Rough figures, taken from calculations and perturbed at random

- monoclinic HfO2 (P21/c), Nb on Hf's site next to Y on Hf's site: approximate DFT-HSE06 charge-state transition level (1-/2-) referenced to the VBM 5.41 eV